Values estimated by a neural network (not first-principles results).

| compound | symmetry | method | εs |
|---|---|---|---|
| Ta2Ir2InSb | I-42d, #122 | ML-DFT-r2SCAN | 26 |
| Ba2PtOF6 | Cc, #9 | ML-DFT-r2SCAN | 10 |
| LaBr3 | I41/a, #88 | ML-r2SCAN and r2SCAN+rVV10 | 10 |
| Sr3Mo2O7 | C2/c | ML-r2SCAN+U, with HSE06's ε∞ | 21 |
| ZnAl2O4 | P3m1, #156 | ML-DFT-r2SCAN | 9 |
| CuGa5Te8 | P-42m, #111 | ML-r2SCAN and r2SCAN+rVV10 | 13 |
| Cd3MnS4 | I-42m, #121 | ML-r2SCAN, with PBEsol+U's ε∞ | 9 |
| CuMoTeO6 | P-421m, #113 | ML-r2SCAN+U, with HSE06's ε∞ | 23 |
| β-NaFeO2-type CdGeN2 | - | ML-DFT-r2SCAN | 11 |
| Cs2CoGeO4 | Cmc21 | ML-r2SCAN+U and HSE06 | 8 |
| K2GeSe3 | P-1, #2 | ML-DFT-r2SCAN | 8 |
| Ni2GeO4 | Cm, #8 | ML-PBEsol+U | 11 |
| Ba2In2O5 | Ima2 | ML-r2SCAN+U and HSE06 | 14 |
| TlCuUTe3 | Cmcm | ML-r2SCAN and r2SCAN+rVV10 | 21 |
| AlPS | P2, #3 | ML-DFT-r2SCAN | 8 |
| Ba3AgNbS6 | R-3c, #167 | ML-r2SCAN and r2SCAN+rVV10 | 29 |
| CaLaNiSnO6 | P1, #1 | ML-r2SCAN+U and HSE06 | 19 |
| Pb3Se4 | C2, #5 | ML-r2SCAN and r2SCAN+rVV10 | 47 |
| Mn3Ga2SiGe2O12 | P1, #1 | ML-r2SCAN+U, with HSE06's ε∞ | 12 |
| Mn2VO4 | Imma, #74 | ML-r2SCAN+U and HSE06 | 16 |
| TlZnPO4 | P21, #4 | ML-DFT-r2SCAN | 13 |
| Y5Am9Ga10Si3O42 | P-1, #2 | ML-DFT-r2SCAN | 19 |
| LiHCl2 | Pmn21, #31 | ML-r2SCANh | 8 |
| NaCuSe | Cmcm, #63 | ML-r2SCAN and r2SCAN+rVV10 | 8 |
| Sr3Al2TiO8 | P-3m1, #164 | ML-r2SCAN and HSE06 | 33 |
| MgTbAlTe3Se | P1 | ML-r2SCAN and r2SCAN+rVV10 | 12 |
| BaDy4O10 | Cm, #8 | ML-r2SCAN+U and HSE06 | 12 |
| RbY(SO4)2 | I-4 | ML-DFT-r2SCAN | 9 |
| Rb2PdF6 | P-3m1, #164 | ML-DFT-r2SCAN | 5.5 |
| Ba3Sr3Sb4As2 | P1, #1 | ML-r2SCAN and r2SCAN+rVV10 | 16 |
| Ga6Sb5Se6 | P2, #3 | ML-r2SCAN and r2SCAN+rVV10 | 11 |
| Gd4Zr3O12 | P-1 | ML-r2SCAN and HSE06 | 19 |